TiN(001) on TiB(210) (FeB type) by ML-r2SCAN+rVV10 (remark: this method failed a lab check) => work of separation 2.33 J/m²
SrMg6AsPN8 (C2/c) by ML-r2SCAN+rVV10 => predicted band gap 2.65 eV
AuZnAgO2 (No. 67) by ML-DD-RSH-CAM with spin-orbit coupling => predicted band gap 1.88 eV
SbSO4F3 (No. 2) by ML-r2SCAN => electronic permittivity by r2SCAN 2.34
Mg3TiO8B2 (100) (No. 12), from the bulk band edges by ML-HSE06 => ionization energy 7.99 eV
non-crystalline Si7Te93 by ML-r2SCAN+rVV10 (remark: a learned potential made the glass) => formation energy 0.11 eV/atom
GaFe4AgSe8 (No. 44) by ML-r2SCAN and r2SCAN+rVV10 => electronic permittivity 11.0
HgTi (No. 129) by ML-r2SCAN => plasma frequency 4.48 eV
Sr3Cu4Pd4 (Immm) by ML-r2SCAN => formation energy -0.36 eV per atom
V8N(100) [P4_2/mnm] deposited on AlGaAs2(100) [P-4m2] [zincblende (110)], lattice match 4 by ML-r2SCAN+rVV10 with HSE06 band edges (remark: this method failed a lab check) => electron barrier 0.72 eV
GaAsP (P fraction 0.375)/AlGaP (Al fraction 0.5) heterojunction on GaAs(001) by ML-HSE06 + SOC (remark: this method failed a lab check) => electron barrier from the first layer into the second -0.31 eV
InAlP (In fraction 0.375)/In0.5Ga0.5As0.8125P0.1875 heterojunction on GaAs0.9375P0.0625(001) by ML-HSE06 + SOC (remark: this method failed a lab check) => electron barrier from the first layer into the second -0.30 eV
non-crystalline (Al2O3)0.315(ZrO2)0.342(SiO2)0.288(P2O5)0.055 by ML-r2SCAN+rVV10 (remark: a learned potential made the glass) => density 3.49 g/cm³
InTi on top of a-ZrO2, with 2 interfacial O atoms per nm² by ML-r2SCAN (remark: a learned potential made the glass) => unrelaxed work of separation 2.95 J/m²
non-crystalline (La2O3)0.278(HfO2)0.496(Al2O3)0.226 by ML-r2SCAN+rVV10 (remark: a learned potential made the glass) => formation energy -3.62 eV/atom
Sr6SeS5 (C2/m), O on Se's site by ML-DD-RSH-CAM (remark: further charges may be stable) => transition level above valence band (+1/0) 0.46 eV
non-crystalline Si14As27Te59 by ML-r2SCAN with HSE06's shift (remark: a learned potential made the glass; this method failed a lab check) => predicted Tauc gap 0.83 eV
Y2Sr3H2O5 (No. 44) by ML-r2SCAN => hole mass 2.55 m_e
Rh3MoV2 (No. 123) by ML-r2SCAN => formation energy -0.33 eV per atom
SrAu (Cmcm) by ML-r2SCAN => formation energy -0.82 eV per atom
Al5As3Se3 (201) (No. 33) by ML-r2SCAN+rVV10 => ionization energy 5.80 eV
HgMg3O4 (No. 65) by ML-r2SCAN => electron effective mass 0.29 electron masses
amorphous Sb64Al32Sr4 oxide by ML-r2SCAN (remark: a learned potential made the glass) => formation energy -2.22 eV/atom
RhAs/AlN(000-1) by ML-r2SCAN with HSE06 band edges (remark: this method failed a lab check) => electron barrier 3.18 eV
YF3(010) [Pnma] on a Ga2O3(10-11) [R-3c] substrate by ML-r2SCAN+rVV10 (remark: this method failed a lab check) => work of separation 0.97 J/m²
InPtSr2O6 (No. 225) by ML-r2SCAN => predicted band gap 0.00 eV
MgY2S4 (No. 227), interstitial magnesium diffusion, ion charge: 2, path: the easiest by ML-r2SCAN on a learned potential's paths => migration barrier 0.86 eV
non-crystalline Si11C73H16 (at.%, mass density 1.977 g cm⁻³) by ML-r2SCAN+rVV10 (remark: a learned potential made the glass) => formation energy 0.40 eV/atom
KAgF4 (I4/mcm) by ML-r2SCAN => static dielectric constant 4.52
AlAuSe2 (No. 49) by ML-r2SCAN+rVV10 => hole mass 0.52 m_e
ZnNaKCl4 (No. 15) by ML-r2SCAN+rVV10 => formation energy -1.88 eV per atom
La3GdCu2Si3Ge5O24 (C2221) by ML-r2SCAN => predicted band gap 1.65 eV